| Crystal | Space group | Functional | Remark | top zone-centre optical mode [cm⁻¹] |
|---|---|---|---|---|
| zinc scandium gallium oxide (ZnScGaO₄) | P2/m | ML-r2SCAN+U | without LO-TO splitting | 687 |
| thorium nickel antimonide (Th₃Ni₃Sb₄) | I4̄3d | ML-DFT-r2SCAN | without LO-TO splitting | 200 |